These calculated values have been blurred a little, so none is exact.

Based on approximate HSE06, the metastable (-3/-2) charge transition level above the VBM for a defect pair of a germanium-for-zirconium substitution and the zirconium vacancy in monoclinic O2Zr (remark: the host may rearrange around Ge_Zr–v_Zr(-2)) is estimated at 2.38 eV.
Evaluating the metastable (+3/+4) charge transition level above the VBM for a defect pair of a nitrogen-for-oxygen substitution and the oxygen vacancy in A-La2O3 (remark: a level of N_O–v_O may be missing) with approximate HSE06 gives about 2.14 eV.
For C on O's site next to Ti on Zr's site in monoclinic ZrO2 (P21/c), we find the approximate HSE06 metastable (-2/-1) charge transition level above the VBM to be 2.80 eV.
Result for a defect pair of a silicon-for-hafnium substitution and the hafnium vacancy in monoclinic HfO2 (remark: the host may rearrange around Si_Hf–v_Hf(0); Si_Hf–v_Hf can rearrange into a lower defect), approximate r2SCAN level, metastable (-1/0) charge transition level above the VBM: about 0.80 eV.
Estimated metastable (-1/0) charge transition level above the VBM for a defect pair of a boron-for-silicon substitution and a nitrogen-for-oxygen substitution in hafnon (HfO4Si) (approximate HSE06): 2.2 eV.
This section concerns a defect pair of a magnesium-for-gallium substitution and a nitrogen-for-oxygen substitution in beta-Ga2O3 (C2/m, No. 12) (remark: Mg_Ga–N_O(+1) is lower with its parts further apart; Mg_Ga–N_O(+1) has rearranged away from the named sites; the host may rearrange around Mg_Ga–N_O(+1)), whose metastable (+1/+2) charge transition level above the VBM in approximate PBE0 is about 1.42 eV.
If approximate r2SCAN is used for a vacancy of O next to a vacancy of O in β-Ga2O3 (C2/m), the resulting metastable (0/+1) charge transition level above the VBM is about 1.8 eV.
Method: approximate HSE06; property: metastable (0/+1) charge transition level above the VBM; structure: a fluorine-for-nitrogen substitution in wurtzite GaN (P63mc, No. 186); value: about 2.64 eV.
In this work, the metastable (-1/0) charge transition level above the VBM for a defect pair of a gallium-for-silicon substitution and a potassium interstitial defect in α-quartz O2Si at the approximate r2SCAN level is about 6.6 eV.
Applied to a defect pair of the silicon vacancy and a hydrogen interstitial defect in O4SiZr (I41/amd, No. 141), approximate r2SCAN gives the metastable (-2/-1) charge transition level above the VBM as 1.46 eV.
For the metastable (-1/0) charge transition level above the VBM for a defect pair of a carbon-for-oxygen substitution and a zirconium-for-hafnium substitution in ferroelectric orthorhombic HfO2, the approximate PBE0 value is 2.85 eV.
The approximate r2SCAN data give the metastable (-3/-2) charge transition level above the VBM for a defect pair of an arsenic-for-silicon substitution and interstitial oxygen in low quartz (O2Si) (remark: the host may rearrange around As_Si–O_i(-3); As_Si–O_i(-3) may not be converged) as 5.51 eV.
In the approximate r2SCAN description of a defect pair of a nitrogen interstitial defect and an oxygen interstitial defect in 4H-CSi (P63mc, No. 186) (remark: N_i–O_i can rearrange into a lower defect; the host may rearrange around N_i–O_i(+1)), the metastable (0/+1) charge transition level above the VBM is 1.2 eV.
In the approximate HSE06 description of a defect pair of a sulfur-for-oxygen substitution and a lithium interstitial defect in β-Ga2O3, the metastable (+3/+4) charge transition level above the VBM is about 0.6 eV.
Q: What is the approximate PBE0 metastable (+2/+3) charge transition level above the VBM for a defect pair of an aluminum-for-gallium substitution and a carbon-for-oxygen substitution in beta-Ga2O3 (remark: Al_Ga–C_O(+2) has rearranged away from the named sites; the host may rearrange around Al_Ga–C_O(+2))? A: about 2.43 eV.
We consider a defect pair of a carbon-for-oxygen substitution and the oxygen vacancy in monoclinic O2Zr, for which the approximate HSE06 metastable (+1/+2) charge transition level above the VBM is about 2.35 eV.
The value we adopt for the approximate HSE06 metastable (-4/-3) charge transition level above the VBM of a defect pair of a nitrogen-for-oxygen substitution and a phosphorus-for-silicon substitution in HfO4Si (I41/amd, No. 141) (remark: N_O–P_Si(-4) has rearranged away from the named sites; some electrons of N_O–P_Si(-4) may be the host's own) is about 6.48 eV.
